Machine-learning estimates, not calculations

## hcp ruthenium (P63/mmc), diffusion of Ru-site F via Ru vacancies
ML-predicted DFT (r2SCAN) results
migration barrier: 1.5 eV

## rhombohedral lithium tantalate (R3c), Pt_i diffusion, charge state +1
ML-hybrid DFT (HSE06) results
migration barrier: 1.63 eV

## tetragonal tin monoxide (P4/nmm), Pt_i diffusion, charge state +2
ML-predicted hybrid DFT (HSE06) results
migration barrier: 1.08 eV

## zinc-blende aluminum arsenide (F-43m), Ta_i diffusion, charge state -1
ML-estimated DFT (r2SCAN) results
migration barrier: 1.69 eV

## zinc-blende gallium arsenide (F-43m), Mg_i diffusion, charge state 0
surrogate hybrid DFT (HSE06) results
migration barrier: 1.26 eV

## monoclinic hafnium oxide (P21/c), diffusion of Hf-site Y via Hf vacancies, charge state -5
ML-hybrid DFT (HSE06) results
migration barrier: 2.79 eV

## fluorite-type calcium fluoride (Fm-3m), Sb_i diffusion, charge state +3
surrogate hybrid DFT (HSE06) results
migration barrier: 2.08 eV

## rutile titanium dioxide (P42/mnm), Fe_i diffusion, charge state +1
estimated DFT (r2SCAN) results
migration barrier: 0.73 eV

## zircon-type ZrSiO4 (I41/amd), Sn_i diffusion, charge state +4
surrogate hybrid DFT (HSE06) results
migration barrier: 1.26 eV

## LaAlO3 (R-3c), Br migration by the interstitial mechanism, rhombohedral, charge +1
surrogate DFT (r2SCAN) results
migration barrier: 1.5 eV

## Cu2O (Pn-3m), Ge migration by the interstitial mechanism, cuprite, charge +4
estimated DFT (r2SCAN) results
migration barrier: 0.89 eV

## zinc-blende boron nitride (F-43m), I_i diffusion, charge state -1
ML-DFT (r2SCAN) results
migration barrier: 2.93 eV

## SiC (P63mc), Ta migration by the interstitial mechanism, 4H, charge -1
surrogate hybrid DFT (HSE06) results
migration barrier: 2.35 eV

## wurtzite aluminum nitride (P63mc), diffusion of N-site P via N vacancies, charge state +3
ML-DFT (r2SCAN) results
migration barrier: 3.16 eV

## hexagonal lanthanum oxide (P-3m1), S_i diffusion, charge state 0
ML-DFT (r2SCAN) results
migration barrier: 0.89 eV

## BAs (F-43m), Ca migration by the interstitial mechanism, zinc-blende, charge +2
ML-hybrid DFT (HSE06) results
migration barrier: 1.98 eV